Estimates, from a fitted model

Columns: ML-estimated atomic volume [Å^3]; ML-estimated nanoindentation hardness [GPa]
In3Cr2I9 = 36.7 0.87
Dy$_2$GeCO$_7$ = 11.80 6.9
CeKO8Se2 = 14.77 3.31
LiHg$_3$O$_6$P (R$\bar{3}$c) = 13.50 3.00
AlH$_4$C$_4$I$_3$N$_2$ = 19.59 1.73
GaLiK$_2$F$_6$ = 12.69 2.07
KBSe2 = 27.4 1.32
Fe$_2$Pr$_5$B$_6$ = 16.44 8.3
TaGd$_3$O$_7$ = 13.66 8.2
Mg$_2$C$_4$Pb$_5$ (Pbam) = 20.5 2.15
RbMo2AsO8 (P-3m1) = 16.50 2.73
Pr$_8$Ti$_3$BaSe$_8$O$_{11}$ = 19.28 4.76
SrSn3O7 = 12.72 8.5
ZnNaRbO$_2$ = 15.88 2.76
Os$_2$Ge (I4/mmm) = 14.15 9.0
AgBiS1.8Se0.2 = 23.1 0.76